According to ML-r²SCAN+U+rVV10, hexagonal Mo1 O5 Pt1 [P63/m] has a direction-averaged coefficient of linear thermal expansion (CLTE) at 300 K of 7.3 ppm/°C.
According to ML-r²SCAN+rVV10, rhombohedral As6 Cs5 K5 Sn2 [R3c] has a direction-averaged coefficient of linear thermal expansion (CLTE) at 300 K of 26.7 ppm/°C.
According to ML-r²SCAN, quasi-harmonic to first order, tetragonal Ag1 Al1 Te4 Zn2 [I-42m] has a mean linear thermal expansion coefficient at 300 K from r2SCAN of 8.4 ppm/°C.
According to ML-r²SCAN+rVV10, quasi-harmonic to first order, orthorhombic As1 Na1 Sn1 Zn1 [P212121] has a mean linear thermal expansion coefficient at 300 K from r2SCAN of 17.3 ppm/°C.
At the ML-r²SCAN+rVV10, quasi-harmonic to first order level, tetragonal Bi2 Cu3 Dy6 La10 Sb20 [P-4m2] shows a mean linear thermal expansion coefficient at 300 K from r2SCAN of 11.8 ppm/°C.
According to ML-r²SCAN, quasi-harmonic to first order, monoclinic Ag3 Ga12 Pt3 Th1 [C2/m] has a mean linear thermal expansion coefficient at 300 K from r2SCAN of 14.8 ppm/°C.
At the ML-r²SCAN, quasi-harmonic to first order level, orthorhombic Mo1 Ta7 [Cmmm] shows a mean linear thermal expansion coefficient at 300 K from r2SCAN of 6.3 ppm/°C.
According to ML-r²SCAN, quasi-harmonic to first order, Na4WO5 [P-1] has a mean linear thermal expansion coefficient at 300 K from r2SCAN of 22.4 ppm/°C.
According to ML-r²SCAN+rVV10, orthorhombic Bi1 Mn2 Te1 [Pmma] has a direction-averaged coefficient of linear thermal expansion (CLTE) at 300 K of 17.2 ppm/°C.
At the ML-r²SCAN, quasi-harmonic to first order level, monoclinic Co3 Ge1 V6 [P21/m] shows a mean linear thermal expansion coefficient at 300 K from r2SCAN of 8.6 ppm/°C.
According to ML-r2SCAN meta-GGA, trigonal C1 Mo2 [P-3m1] has a direction-averaged coefficient of linear thermal expansion (CLTE) at 300 K of 5.6 ppm/°C.
At the ML-r²SCAN, quasi-harmonic to first order level, Hf3SiN [Cmcm] shows a mean linear thermal expansion coefficient at 300 K from r2SCAN of 6.8 ppm/°C.
According to ML-r²SCAN, quasi-harmonic to first order, monoclinic Ge3 N3 Y1 [C2] has a mean linear thermal expansion coefficient at 300 K from r2SCAN of 6.9 ppm/°C.
At the ML-r²SCAN, quasi-harmonic to first order level, hexagonal N2 Sc1 Zr1 [P63/mmc] shows a mean linear thermal expansion coefficient at 300 K from r2SCAN of 6.9 ppm/°C.
At the ML-r2SCAN meta-GGA level, monoclinic Ni3 O6 Rh2 [C2/m] shows a direction-averaged coefficient of linear thermal expansion (CLTE) at 300 K of 8.7 ppm/°C.
At the ML-r²SCAN, quasi-harmonic to first order level, Cr10Ge2Te5S5 [R3m] shows a mean linear thermal expansion coefficient at 300 K from r2SCAN of 15.0 ppm/°C.